Machine-learning estimates, not calculations

zinc telluride, V(Zn)-mediated Zr(Zn) diffusion, neutral charge state | surrogate r2SCAN | migration barrier 1.46 eV
GaN [P63mc], Zr migration by the interstitial mechanism, wurtzite, charge +3 | surrogate r2SCAN | migration barrier 1.73 eV
zirconium orthosilicate [I41/amd], Sr(i) diffusion, zircon-type, 2+ charge state | ML-estimated r2SCAN | migration barrier 0.33 eV
strontium titanium oxide [I4/mcm], V(O)-mediated F(O) diffusion, tetragonal, 1+ charge state | ML-estimated HSE06 | migration barrier 1.88 eV
silicon nitride [P63/m], Re(i) diffusion, β-phase, 1+ charge state | ML-predicted r2SCAN | migration barrier 0.83 eV
germanium oxide [P42/mnm], Co(i) diffusion, rutile, neutral charge state | surrogate r2SCAN | migration barrier 0.28 eV
gallium antimonide, V(Ga)-mediated Ge(Ga) diffusion, 1- charge state | ML-r2SCAN | migration barrier 1.6 eV
cadmium telluride, Si(i) diffusion, 1+ charge state | ML-HSE06 | migration barrier 0.63 eV
gallium(III) arsenide, Zr(i) diffusion, neutral charge state | surrogate HSE06 | migration barrier 1.75 eV
yttrium trifluoride [Pnma], Au(i) diffusion, orthorhombic, 1- charge state | ML-estimated r2SCAN | migration barrier 0.96 eV
yttrium(III) oxide [Ia-3], V(O)-mediated Se(O) diffusion, bixbyite, neutral charge state | ML-estimated r2SCAN | migration barrier 2.98 eV
Sc2O3 [Ia-3], Cl migration by the vacancy mechanism, bixbyite, on O's site, paired with a vacancy of O, charge +1 | ML-predicted HSE06 | migration barrier 3.1 eV